tetragonal NaCuO in I4/mmm, tetragonal; ML-r2SCAN+U and HSE06; static dielectric constant: 5.9
rhombohedral GdBiS₃ in R3m, rhombohedral; ML-r2SCAN+rVV10, with PBEsol's ε∞; static dielectric constant: 30